amorphous Hf49Ta26Ge25 oxide was studied in ML-r2SCAN meta-GGA (remark: a learned potential made the glass), where its static relative permittivity equals 15.